Machine-learning estimates for materials that may not exist (not calculations):

ZnIn5S8 (100) (F-43m, No. 216) was studied in ML-DFT (r2SCAN), where its surface energy equals 0.30 J m-2.